Values estimated by a neural network for materials that may not exist (not calculations).

1. amorphous Zn88Ni12 oxide: ML-r2SCAN+rVV10 (remark: a learned potential made the glass) Young modulus 87 GPa
2. BeCdSn2As4 (I-4), C on As's site: ML-r2SCAN+rVV10 with HSE06 band edges (remark: further charges may be stable) (-1/0) CTL above the VBM 0.00 eV